Estimates for ideal, clean interfaces

| compound | theory | remark | work of separation [J/m²] |
|---|---|---|---|
| Fm3̄m CdF₂(110)/Pnma La₂TiO₅(001) stack | ML-predicted r2SCAN+rVV10 | - | 2 |
| Pm-3m LaCd(100) on P63/mmc MnAs(10-10) | ML-predicted r2SCAN+rVV10 | - | 2.2 |
| P6/mmm La10Si8O3(10-10) on P21/c MoO2(010) | ML-predicted r2SCAN+rVV10 | - | 1.8 |
| Fm-3m Au(110) on P4132 Ta3Al2C(110) | ML-predicted r2SCAN+rVV10 | - | 4.1 |
| Pm3̄m RuAl(110)/Pnnm FeSe₂(010) stack | ML-predicted r2SCAN+rVV10 | this method failed a lab check: work of separation | 2.1 |
| I4/mmm Gd₂BiO₂(103)/I4/mmm Mn₂Au(001) stack | ML-predicted r2SCAN+rVV10 | - | 2.2 |
| Im3̄m Ta(100)/Fm3̄m TaN(100) stack | ML-predicted r2SCAN+rVV10 | - | 2.9 |
| P4/mcc NbTe₄(100)/I4₁/amd TbAsO₄(100) stack | ML-predicted r2SCAN+rVV10 | this method failed a lab check: work of separation | 0.4 |
| Pnma LaFeO₃(100)/Fd3̄m Si(100) stack | ML-predicted r2SCAN+rVV10 | - | 2.1 |
| Im3̄m Mo(100)/P6̄2m TaN(112̄0) stack | ML-predicted r2SCAN+rVV10 | - | 3.9 |
| R3̄m KErTe₂(101̄4)/R3̄m RbNdSe₂(101̄4) stack | ML-predicted r2SCAN+rVV10 | - | 0.9 |
| Pm3̄n Nb₃Te(111)/P3̄m1 SrZn₂As₂(0001) stack | ML-predicted r2SCAN+rVV10 | this method failed a lab check: work of separation | 2.7 |
| P63/mmc Ti2AlN(10-10) on I41/amd ZrSiO4(100) | ML-predicted r2SCAN+rVV10 | this method failed a lab check: work of separation | 0.9 |
| Fd3̄m HfMo₂(100)/P3̄m1 CaI₂(0001) stack | ML-predicted r2SCAN+rVV10 | this method failed a lab check: work of separation | 0.6 |
| Cu(111) on BeO(10−10) (wurtzite structure) | ML-predicted r2SCAN+rVV10 | this method failed a lab check: a work of adhesion's change between two substrates | 0.7 |
| Pm3̄m ScPt₃(100)/Pm3̄m FeNi₃(100) stack | ML-predicted r2SCAN+rVV10 | - | 4.3 |
| Pm-3m SrTl(110) on I4mm Pb2ZrTiO6(100) [perovskite (110)] | ML-predicted r2SCAN+rVV10 | this method failed a lab check: work of separation | 1.9 |
| P4₂/mnm IrO₂(100)/P1̄ CaGe₂O₅(010) stack | ML-predicted r2SCAN+rVV10 | this method failed a lab check: work of separation | 1.6 |
| Imm2 Cu₂SnTe₃(101)/C2/m NbSb₂(101̄) stack | ML-predicted r2SCAN+rVV10 | - | 0.8 |
| Fm3̄m NbC(100)/F4̄3m YNiBi(110) stack | ML-predicted r2SCAN+rVV10 | this method failed a lab check: work of separation | 1.7 |
| I4/mcm Fe₂B(001)/Fm3̄m Co(110) stack | ML-predicted r2SCAN+rVV10 | - | 4.8 |
| Im3̄m V(110)/P4/nmm LaOCl(001) stack | ML-predicted r2SCAN+rVV10 | this method failed a lab check: work of separation | 0.9 |
| Fm3̄m TaN(100)/I4/mmm Ba₃In₂O₆(001) stack | ML-predicted r2SCAN+rVV10 | this method failed a lab check: work of separation | 1.4 |
| Pnma TiB(001)/Cmcm SrSn(111) stack | ML-predicted r2SCAN+rVV10 | - | 2.3 |
| P4̄m2 InGaSb₂(112) [zincblende (110)]/Fm3̄m Mg₂Ge(110) stack | ML-predicted r2SCAN+rVV10 | - | 1.4 |
| P6/mmm SrAg5(11-21) on Im-3m K(110) | ML-predicted r2SCAN+rVV10 | - | 0.8 |
| P6₃/mmc Mg(101̄0)/I4₁/amd ZrSiO₄(110) stack | ML-predicted r2SCAN+rVV10 | this method failed a lab check: work of separation | 0.8 |
| Pnnm Ti₂Se(010)/Fm3̄m Au(111) stack | ML-predicted r2SCAN+rVV10 | - | 2.6 |
| Pnma Sb₂Se₃(100)/Pm3̄m SrTiO₃(100) stack | ML-predicted r2SCAN+rVV10 | - | 0.4 |
| P6₃/mmc Zr(101̄0)/Pm3̄m Sr₃BiN(110) stack | ML-predicted r2SCAN+rVV10 | this method failed a lab check: work of separation | 1.2 |
| Fd3̄m NdMg₂(111)/P4₂/nmc HgI₂(001) stack | ML-predicted r2SCAN+rVV10 | this method failed a lab check: work of separation | 1.8 |
| Ca-terminated CaSnO₃(010) with a Pt(001) overlayer | ML-predicted r2SCAN+rVV10 | this method failed a lab check: a work of adhesion's change between two substrates | 1.6 |